# Surrogate-model predictions for known or invented materials

We ran ML-r²SCAN with HSE06's shift on amorphous W0.81Si0.19O2.81 (remark: a learned potential made the glass; this method failed a lab check) and found that its predicted Tauc gap is 4.05 eV.
When amorphous Te0.71As0.25W0.04 is calculated with ML-r²SCAN with HSE06's shift (remark: a learned potential made the glass; this method failed a lab check), the predicted Tauc gap is 0.65 eV.
We ran ML-r²SCAN with HSE06's shift on amorphous Si4Te72Se24 (remark: a learned potential made the glass; this method failed a lab check) and found that its predicted Tauc gap is 0.62 eV.
When amorphous Te0.71Sb0.19Ge0.1 is calculated with ML-r²SCAN with HSE06's shift (remark: a learned potential made the glass; this method failed a lab check), the predicted Tauc gap is 0.54 eV.
We ran ML-r²SCAN with HSE06's shift on amorphous Si0.87Ba0.13O1.87 (remark: a learned potential made the glass; this method failed a lab check) and found that its predicted Tauc gap is 6.64 eV.
We ran ML-r²SCAN with HSE06's shift on amorphous Sn0.81W0.13Zn0.06O2.07 (remark: a learned potential made the glass; this method failed a lab check) and found that its predicted Tauc gap is 2.94 eV.
We ran ML-r²SCAN with HSE06's shift on amorphous Se0.56As0.24Te0.2 (remark: a learned potential made the glass; this method failed a lab check) and found that its predicted Tauc gap is 1.12 eV.
We ran ML-r²SCAN with HSE06's shift on amorphous silicon aluminum oxynitride (Al/(Si+Al) = 0.45, N/(N+O) = 0.16) (remark: a learned potential made the glass; this method failed a lab check) and found that its predicted Tauc gap is 5.81 eV.
When amorphous Ta0.86Si0.14O2.43 is calculated with ML-r²SCAN with HSE06's shift (remark: a learned potential made the glass; this method failed a lab check), the predicted Tauc gap is 4.76 eV.
We ran ML-r²SCAN with HSE06's shift on amorphous Se0.54Te0.3As0.16 (remark: a learned potential made the glass; this method failed a lab check) and found that its predicted Tauc gap is 0.95 eV.
When amorphous Te0.58Se0.34Ge0.08 is calculated with ML-r²SCAN with HSE06's shift (remark: a learned potential made the glass; this method failed a lab check), the predicted Tauc gap is 0.72 eV.
When amorphous La57Al16Pd14Si13 oxide is calculated with ML-r²SCAN with HSE06's shift (remark: a learned potential made the glass; this method failed a lab check), the predicted Tauc gap is 4.10 eV.